Surrogate-model predictions

According to ML-HSE06, an extra, interstitial C atom beside the F vacancy in CaF2 (Fm-3m) has a E_B (neutral) of 3.4 eV. At the ML-predicted HSE06 level, the 1NN complex of interstitial N with Cl at a site normally held by C in 4H-SiC shows a binding energy (positive if they attract) (between neutral defects) of 2.24 eV. According to ML-predicted HSE06, Re at a site normally held by La paired with a vacancy on the O sublattice at nearest-neighbour distance in hexagonal La2O3 has a binding energy (positive if they attract) (between neutral defects) of 0.74 eV. At the ML-predicted HSE06 level, the F_O-Co_i pair in InGaZnO4 (P2/m) (an ordered alloy) shows a binding energy (positive if they attract) (F_O(+1) + Co_i(+1) → F_O–Co_i(+2)) of -0.25 eV. According to ML-HSE06, Mo on Ga's site next to interstitial Ga in beta-Ga2O3 (C2/m) has a binding energy (positive if they attract) (Mo_Ga(0) + Ga_i(+3) → Mo_Ga–Ga_i(+3)) of 0.61 eV. According to ML-predicted HSE06, the nearest-neighbour configuration of one O atom in place of a host N atom and Al at a site normally held by B in h-BN (P63/mmc) has an association energy for Al_B(0) + O_N(+1) → Al_B–O_N(+1) of 1.15 eV. According to ML-predicted HSE06, a complex of an extra, interstitial H atom and a K atom at an interstitial site in β-Si3N4 has a pair binding energy at total charge +2 of -0.47 eV. According to ML-estimated HSE06, C substituting for S with substitutional B on the Mo site as its nearest neighbour in bulk 2H-MoS2 has an equilibrium binding energy at the valence band's top of 1.13 eV. According to ML-predicted HSE06, Na substituting for Zr next to Sr at a Zr site in monoclinic ZrO2 has a stabilization energy of the pair in Na_Zr(-1) + Sr_Zr(0) → Na_Zr–Sr_Zr(-1) of 1.36 eV. According to estimated HSE06, F on O's site next to S on O's site in corundum (Al2O3) has a binding energy (positive if they attract) (F_O(+1) + S_O(+4) → F_O–S_O(+5)) of -0.99 eV. According to ML-HSE06, Se replacing an O atom paired with interstitial O in rutile TiO2 has a binding energy evaluated at the host's own trapped hole's level of 0.37 eV. At the surrogate HSE06 level, W on Sr's site next to interstitial Mn in tetragonal SrTiO3 (I4/mcm) shows a pair binding energy at total charge -2 of 1.27 eV.